Rough figures, taken from calculations and perturbed at random.

Density functional theory with approximate HSE06 puts the (2+/+) level's depth below the conduction band minimum for Vac_O-Vac_O in cassiterite (tin dioxide) (remark: at or just beyond a band edge in HSE06) at about -0.27 eV.
For reference, the approximate HSE06 E_bind for neutral pair from neutral constituents (positive if bound) for S_O-Si_Ga in monoclinic gallium oxide is about -0.5 eV.
Next is Al migration by the interstitial mechanism in YF3 (Pnma, orthorhombic, charge +3), where approximate r2SCAN puts the upper bound on the 3D migration barrier at 2.2 eV.
For S for Si in plane 1 (site 7, with 4 Ti and 3 Si as neighbours) at a contact of amorphous Ti0.50Si0.50 on Si, wide sample 1, we find the approximate r²SCAN (VASP, unrelaxed) bulk-to-site segregation energy to be -1.05 eV.
With exchange and correlation described by approximate r2SCAN, the vacancy formation energy E_f for In migration by the vacancy mechanism in Cu (Fm-3m, fcc, on Cu's site, paired with a vacancy of Cu) is 0.98 eV.
Modelling P-421m AgYTe2(101) on I41/a BaMoO4(101) with approximate r²SCAN+rVV10 with HSE06 band edges, one finds that the CBO (film − the substrate) is about -1.35 eV.
For Sb_As or Sb_P at the In0.5Ga0.5P/GaAs(001) interface (1.56×10¹⁴ per cm²), we find the approximate HSE06 bulk-to-interface segregation energy ΔE_seg (GaAs bulk reference) to be about 0.03 eV.
According to approximate r2SCAN, the lowest obtained energy ΔE_min at 4.35 Å defect spacing and charge +3, measured from the closest-pair configuration for Hf on Al's site next to a vacancy of O in rhombohedral LaAlO3 (R-3c) equals -1.17 eV.
The approximate HSE06 functional places the E_bind for neutral pair from neutral constituents (positive if bound) for P_Si-Vac_O in zircon-type hafnium silicate at 2.0 eV.
For W migration by the interstitial mechanism in InGaZnO4 (P2/m, ordered crystalline, charge +6) (remark: In r2SCAN a form with the displaced host atom further from the guest, or the host further rearranged, lies up to 2.0 eV below the lowest compact form), the upper bound on the 3D migration barrier at the approximate r2SCAN level of theory is about 3.1 eV.
With approximate HSE06, the total energy with the impurity replacing Ge in the interior of Ge minus that with it at the main interface site for Bi in place of Ge or Si at the interface of Si0.5Ge0.5 on Ge(001) (1.55×10¹⁴ per cm²) (remark: the alloy is an ordered stand-in) is about 0.10 eV.
Approximate r²SCAN+rVV10 with HSE06 band edges puts the VBO (bottom layer − the top layer) for Mo0.25W0.75S2 on WSe2 (remark: this method failed a lab check: barrier for holes) at about 1.0 eV.
